Approximate values from a learned model (not simulated directly)

When oxygen replacing arsenic (O_As) in triclinic Ba(AsF6)2 (barium hexafluoroarsenate) in P1 is calculated with ML-r2SCAN+rVV10 with HSE06 band edges (remark: further charges may be stable), the (0/-1) charge transition level above the VBM is 4.20 eV.

We ran ML-r2SCAN on a-SiO2/(Ba,Tc)Ox/a-HfO2 (Ba:Tc = 50:50 in the interlayer) (remark: a learned potential made the glass; this method failed a lab check; the HfO2 is largely crystalline) and found that its ΔVt is -0.876 V.

When the (111) face of monoclinic Nd2MgGeO6 in P2_1/c is calculated with ML-r2SCAN (remark: 4f levels left out), the IP is 6.48 eV.

We ran ML-r2SCAN+rVV10 on amorphous Hf22Ge5.9La3.4B3.1O65.6 (remark: a learned potential made the glass) and found that its density is 7.71 g cm⁻³.

We ran ML-r2SCAN on rhombohedral KHRe2O8 in R-3m (remark: without LO-TO splitting) and found that its ω_max(Γ) is 2078 cm-1.

We ran ML-r2SCAN+rVV10 on amorphous germanium-silicon-arsenic-tellurium (15 at.% Ge, 23 at.% Si, 29 at.% As and 33 at.% Te) (remark: a learned potential made the glass) and found that its Young modulus is 30.6 GPa.

We ran ML-r2SCAN+rVV10 with HSE06 band edges on Ibam SiSe2(110) on C2/m AlNbO4(20-1) and found that its VBM of SiSe2 relative to AlNbO4 is 0.44 eV.

When the AlN(000-1)/Hf2Ga3 interface is calculated with ML-r2SCAN, the interface energy is 2.07 J m⁻².

When the (110) face of tetragonal Hg2SnSiP4 in I-4 is calculated with ML-RPBE, the DFT (RPBE) adsorption energy for H* is -0.29 eV.

We ran ML-r2SCAN on the (10-11) surface of TlZn2(BO3)F2 in R32 (from the bulk band edges) and found that its IP is 6.69 eV.

When tetragonal La2Y5Si4H3 in P-4m2 is calculated with ML-r2SCAN, the predicted E_gap is 0.00 eV.

We ran ML-r2SCAN+rVV10 on orthorhombic YAgSnSe3 in Cmcm and found that its hole effective mass mh* is 0.66 m₀.

When tetragonal NdZrTa3O11 in P4/mbm is calculated with ML-r2SCAN+rVV10, the formation enthalpy is -3.40 eV atom⁻¹.

When monoclinic SrGaCrO4 in C2/m is calculated with ML-HSE06, the ε∞ is 3.67.

We ran ML-PBEsol on Tb2O3 in C2/m and found that its shear modulus μ is 68 GPa.

We ran ML-r2SCAN+rVV10 on Nb2GeTe4 in bilayer form (remark: this method failed a lab check) and found that its interfacial work of separation is 0.328 J m⁻².

We ran ML-r2SCAN on Y2Ni2As4PtN3 in P-4m2 and found that its ħω_p is 3.12 eV.

When monoclinic C4H10O6Ca in C2/c is calculated with ML-r2SCAN+rVV10, the hole effective mass mh* is 7.9 m₀.

When the (100) face of monoclinic Ga4AgSi3 in Pm is calculated with ML-r2SCAN, the specific surface energy is 0.73 J m⁻².

When trigonal Sc3In3ReSn2Rh3 in P-3c1 is calculated with ML-r2SCAN, the formation enthalpy is -0.56 eV atom⁻¹.

When the trigonal SrMg2N2(10-11)/cubic Ge(110) heterojunction, lattice match 2 is calculated with ML-r2SCAN+rVV10 with HSE06 band edges, the VBM of SrMg2N2 relative to Ge is -0.78 eV.

When a hydrogen interstitial (H_i) in monoclinic CsNaSb in C2/m is calculated with ML-r2SCAN+rVV10 with HSE06 band edges (remark: further charges may be stable), the (0/-1) charge transition level above the VBM is 0.44 eV.

When monoclinic ordered In0.25Al0.75P in Cm is calculated with ML-r2SCANh, the ε(0) is 9.8.

When cubic Fr2RbYCl6 in Fm-3m is calculated with ML-r2SCAN+rVV10, the me* is 0.71 m₀.

When Fe(110) on top of SiC(10−10) (4H structure) is calculated with ML-r2SCAN+rVV10 with HSE06 band edges, the Ec − EF at the interface is 1.52 eV.

We ran ML-r2SCAN+rVV10 with HSE06 band edges on a tetragonal TiH2(101)/monoclinic SrSiO3(10-1) stack (remark: this method failed a lab check) and found that its Ec − EF at the interface is 1.60 eV.

We ran ML-r2SCAN+rVV10 on Pb(001) on top of Al-terminated LiAlO2(101) (γ-LiAlO2 structure) (remark: this method failed a lab check) and found that its ideal work of separation (W_sep) is 0.59 J m⁻².

We ran ML-r2SCAN+rVV10 on cubic Ag(100) grown on tetragonal Zr3GeO8(101) (remark: this method failed a lab check) and found that its separation work is 1.00 J m⁻².

We ran ML-r2SCAN on a dilute Ge impurity in hexagonal Ti (titanium) in P6_3/mmc and found that its heat of solution ΔH_sol from the pure element is -1.35 eV.

When Fm-3m ZrO2(110) on Pna21 ZnSiN2(100) is calculated with ML-r2SCAN+rVV10 with HSE06 band edges, the VBM of ZrO2 relative to ZnSiN2 is -1.52 eV.

When a neutral In vacancy in CaCuInF7 in C2/c (In-rich) is calculated with ML-r2SCAN, the defect formation energy is 10.13 eV.

When cubic Mn3NiO4 in Pm-3m is calculated with ML-r2SCAN+U, the hole effective mass mh* is 1.37 m₀.